InGa7As8 (Cm), Ga and In on each other's sites, charge: 0 by ML-r²SCAN → energy to exchange two nearby atoms -0.20 eV
FeNi2Rh (P4/mmm, No. 123), Fe and Rh on each other's sites, charge: 0 by ML-r²SCAN → energy to exchange two nearby atoms 0.36 eV
ordered RhSn0.25Ge0.75 (Pm, No. 6), Sn and Rh on each other's sites, charge: 0 by ML-r²SCAN → energy to exchange two nearby atoms 2.43 eV
Ti3Cu3Sb4 (P-3m1, No. 164), Cu and Ti on each other's sites, charge: 0 by ML-r2SCAN+rVV10 → energy to exchange two nearby atoms 1.38 eV
Er4Rh7Ge6 (Im-3m, No. 229), Ge and Rh on each other's sites, charge: 0 by ML-r²SCAN → energy to exchange two nearby atoms 2.21 eV
Ag2CdSiTe4 (Pmn2_1, No. 31), Ag and Cd on each other's sites, charge: 0 by ML-r²SCAN → energy to exchange two nearby atoms 0.13 eV
Li4Cd3Ga (P-4m2, No. 115), Li and Ga on each other's sites, charge: 0 by ML-r²SCAN → energy to exchange two nearby atoms 0.20 eV
Ru2SrGa (Fm-3m, No. 225), Ga and Sr on each other's sites, charge: 0 by ML-r²SCAN → energy to exchange two nearby atoms 1.25 eV
HfCoN (Pnma, No. 62), Co and Hf on each other's sites, charge: 0 by ML-r²SCAN → energy to exchange two nearby atoms 4.22 eV
MgSe2 (C2/c, No. 15), Mg and Se on each other's sites, charge: 0 by ML-r²SCAN → energy to exchange two nearby atoms 3.27 eV
Cu2SnO4 (P4_2/ncm, No. 138), Sn and Cu on each other's sites, charge: 0 by ML-r²SCAN → energy to exchange two nearby atoms 1.69 eV
FeAlN2 (I-42d, No. 122), Al and Fe on each other's sites, charge: 0 by ML-r²SCAN → energy to exchange two nearby atoms 0.22 eV
GdZnSbO (P4/nmm), Sb and Zn on each other's sites, charge: 0 by ML-r²SCAN → energy to exchange two nearby atoms 3.58 eV
MnMoS4 (P-6m2, No. 187), Mo and Mn on each other's sites, charge: 0 by ML-r2SCAN+rVV10 → energy to exchange two nearby atoms 0.62 eV
HfZr9InFe (Cc, No. 9), Hf and Zr on each other's sites, charge: 0 by ML-r²SCAN → energy to exchange two nearby atoms -0.19 eV
Sc3InSn2 (C2/c, No. 15), Sc and In on each other's sites, charge: 0 by ML-r²SCAN → energy to exchange two nearby atoms 1.24 eV
Co7Ge (Cmce, No. 64), Co and Ge on each other's sites, charge: 0 by ML-r²SCAN → energy to exchange two nearby atoms -0.08 eV
LaIr2In2 (I4/mmm, No. 139), In and Ir on each other's sites, charge: 0 by ML-r²SCAN → energy to exchange two nearby atoms 1.60 eV
HfGeO4 (I4_1md, No. 109), Ge and Hf on each other's sites, charge: 0 by ML-r²SCAN → energy to exchange two nearby atoms 0.01 eV
Mg2Co2SiZn5 (P4/mbm, No. 127), Co and Zn on each other's sites, charge: 0 by ML-r²SCAN → energy to exchange two nearby atoms 0.10 eV
Cd2GeO4 (I4/mmm, No. 139), Cd and Ge on each other's sites, charge: 0 by ML-r²SCAN → energy to exchange two nearby atoms 3.45 eV
YIr (Pm-3m, No. 221), Ir and Y on each other's sites, charge: 0 by ML-r²SCAN → energy to exchange two nearby atoms 4.92 eV
MgIn3Sn3 (R-3, No. 148), In and Mg on each other's sites, charge: 0 by ML-r²SCAN → energy to exchange two nearby atoms 0.11 eV
Ba6GaSb2 (P-62m, No. 189), Sb and Ga on each other's sites, charge: 0 by ML-r2SCAN+rVV10 → energy to exchange two nearby atoms 0.35 eV
SnTiO3 (P4mm, No. 99), Sn and Ti on each other's sites, charge: 0 by ML-r²SCAN → energy to exchange two nearby atoms 2.17 eV
FeZn (P4/mmm, No. 123), Fe and Zn on each other's sites, charge: 0 by ML-r²SCAN → energy to exchange two nearby atoms 0.44 eV
ZrCeN2 (P4/mmm), Ce and Zr on each other's sites, charge: 0 by ML-r²SCAN → energy to exchange two nearby atoms -0.12 eV
Co2ZrSi (Fm-3m, No. 225), Si and Zr on each other's sites, charge: 0 by ML-r²SCAN → energy to exchange two nearby atoms 2.62 eV
AlTa3N6 (P2_1/c, No. 14), N and Ta on each other's sites, charge: 0 by ML-r²SCAN → energy to exchange two nearby atoms 9.95 eV
Mg6Al3Ni10Pd6 (P321), Mg and Ni on each other's sites, charge: 0 by ML-r²SCAN → energy to exchange two nearby atoms 0.25 eV
Zr2Nb3 (R-3, No. 148), Nb and Zr on each other's sites, charge: 0 by ML-r2SCAN+rVV10 → energy to exchange two nearby atoms 0.14 eV
Sc3Cd (I4/mmm, No. 139), Cd and Sc on each other's sites, charge: 0 by ML-r²SCAN → energy to exchange two nearby atoms 0.85 eV